Within ML-r²SCAN+rVV10, hexagonal Re(101̄1) grown on cubic ScNiBi(100) (remark: this method failed a lab check) is found to have an ideal work of separation (W_sep) of 3.47 J/m^2.

Within ML-r²SCAN+rVV10, cubic YbHg(100) grown on cubic YNiBi(110) (remark: this method failed a lab check) is found to have an ideal work of separation (W_sep) of 1.87 J/m^2.

orthorhombic ScGe(111) grown on monoclinic SrAl₄O₇(001) was studied in ML-r²SCAN+rVV10 (remark: this method failed a lab check), where its ideal work of separation (W_sep) equals 1.45 J/m^2.

rhombohedral SrSn₂As₂(0001) grown on trigonal Sm₂O₂Se(011̄1) was studied in ML-r²SCAN+rVV10 (remark: this method failed a lab check), where its ideal work of separation (W_sep) equals 0.39 J/m^2.

Fm-3m CaS(100) on I4/mcm Ir3Si(101) was studied in ML-r²SCAN+rVV10 (remark: this method failed a lab check), where its ideal work of separation (W_sep) equals 1.54 J/m^2.

tetragonal CuAl₂(110) grown on rhombohedral LaAlO₃(112̄0) was studied in ML-r²SCAN+rVV10 (remark: this method failed a lab check), where its ideal work of separation (W_sep) equals 1.45 J/m^2.

cubic Mo₃Si(111) grown on cubic CaSe(100) was studied in ML-r²SCAN+rVV10 (remark: this method failed a lab check), where its ideal work of separation (W_sep) equals 1.51 J/m^2.

F-43m BeSe(110) on I4/mcm Zr2Si(211) was studied in ML-r²SCAN+rVV10 (remark: this method failed a lab check), where its ideal work of separation (W_sep) equals 1.50 J/m^2.

I-4 Cu2ZnSnS4(100) on Pn-3m Cu2O(110) was studied in ML-r²SCAN+rVV10 (remark: this method failed a lab check), where its ideal work of separation (W_sep) equals 1.09 J/m^2.

Within ML-r²SCAN+rVV10, 3C-Ag(100) grown on hexagonal LaCu₂(101̄0) (remark: this method failed a lab check) is found to have an ideal work of separation (W_sep) of 2.37 J/m^2.

face-centered cubic Al(111) grown on trigonal Ta₂C(011̄1), coincidence cell 2 was studied in ML-r²SCAN+rVV10 (remark: this method failed a lab check), where its ideal work of separation (W_sep) equals 3.02 J/m^2.

hexagonal SrAg₅(0001) grown on hexagonal NbB₂(101̄1) was studied in ML-r²SCAN+rVV10 (remark: this method failed a lab check), where its ideal work of separation (W_sep) equals 2.03 J/m^2.